| Formula | Symmetry | Theory | Heat of formation [eV/atom] |
|---|---|---|---|
| trigonal Bi4 Cu1 Li2 Pt1 Sm2 | P3m1 | ML-HSE06+D3 | -0.70 |
| triclinic C₁₃H₂₃N₃O₃ | P1 | ML-r2SCAN+rVV10 | -0.27 |
| NaSiC2 | F-43m | ML-hybrid DFT (HSE06) | 0.26 |
| Mg3Ti2O7 | P4/n | ML-DFT (r2SCAN) | -3.09 |